Machine-learning estimates, not calculations

ML-predicted HSE06 gives Cu interstitial [+2] in Al2O3 (C2/m) (θ-phase) a hopping barrier for long-range diffusion of 0.32 eV.